All results below come from a machine-learned surrogate that estimates what the named method would give; none is a calculation or measurement. Some random noise has been added.

The surrogate HSE06 functional places the binding energy for an extra Ta atom between lattice sites and H at an interstitial site in adjacent positions in the SiGe, ordered as zinc blende (the real alloy is random) lattice (remark: all defects neutral) at 1.6 eV.
The segregation energy (energy change on moving the dopant from inside the semiconductor to its most stable interface site) obtained with surrogate r2SCAN for a single B atom replacing Si at the boundary between Si(001) and a film of Nb (remark: an idealized interface) is -1.0 eV.
The surrogate r2SCAN best-site segregation energy for the Sb_Si substitutional defect at the YPt2/Si(001) interface (remark: an idealized interface) is about -1.1 eV.
Surrogate HSE06 predicts the defect-pair binding energy for a complex of the Co_i defect and an interstitial B atom at nearest-neighbour separation in C (remark: all defects neutral) to be about 4.24 eV.
The surrogate r2SCAN value of the segregation energy for interstitial Pd at the plane of contact between Ru (hcp) and Si(110) (remark: an idealized interface) is -1.9 eV.
Checked the surrogate r2SCAN relaxed work of separation (cost per unit area of detaching the film, with the impurity on the more favourable face) for an interface holding Cr at 8.9 atoms per nm² between Zn(0001) and Ti-ended Ti2AlC(0001) (211 MAX structure) (remark: not checked against measurements) and got 3.21 J/m².
At the surrogate HSE06 level, the neutral-state binding energy for the nearest-neighbour pair of Ti occupying one Si site and Sb on the Zr sublattice in ZrSiO4 is about 0.8 eV.
